Estimates, from a fitted model

For each compound: ML-estimated energy gap [electronvolts]; ML-estimated highest zone-centre phonon frequency [wavenumbers]; ML-estimated melting point [K]
CaGa2Te4 1.01 240 1100
Cu2GeS1.34Se1.66 (Cc, #9) 1.24 370 990
LiInBr4O12 4.89 900 620
LiEuCl3 (Pm-3m, #221) 3.45 260 910
Y1.5La0.5Pt2O7 1.84 690 1900
EuB3.3Sb0.7O7 3.10 1300 1200
CaAl0.3Fe2.7O5 1.29 730 1700
Cu0.16Ag0.84InTe2 0.95 180 1000